# A fitted model's guesses for real and hypothetical materials

With ML-r2SCAN+rVV10, we obtain for monolayer WS2 on VS2 an unrelaxed work of adhesion of 0.32 J/m².

With ML-HSE, we obtain for the (2 0 -1) surface plane of BeAl2SnN4 (Cm) (from the bulk band edges) an IP of 6.27 eV.

With ML-r²SCAN, we obtain for a dilute Sn solute in Hf (P6/mmm) an enthalpy of dissolution of the solute from its elemental form of -0.74 eV.

With ML-r2SCAN with hybrid band edges, we obtain for the a-TiO2/Ga2AsP interface (remark: a learned potential made the glass; this method failed a lab check) a CBO (TiO2 relative to Ga2AsP) of 0.13 eV.